Learned estimates of DFT results

Calculations on Cu3RhGe2 [I4/mmm] with ML-DFT-r2SCAN yield a volume per atom of 13.5 Å³ per atom.

With ML-DFT-HSE06, we obtain for rhombohedral HoAl₃(GdO₃)₄ [R32] an electronic zero-frequency reflectivity R(0) of 0.108.

Calculations on trigonal CsKCeCl₆ [P3̄1c] with ML-r2SCAN+rVV10 shifted to the HSE06 gap yield an α_dir(589 nm) of 0.0 per μm.

Calculations on triclinic SrRb₂SnTeS₃ [P1̄] (evaluated at temperature T = 300 K) with ML-r2SCAN+rVV10 yield a thermal-conductivity-weighted median phonon lifetime of 5.6 ps.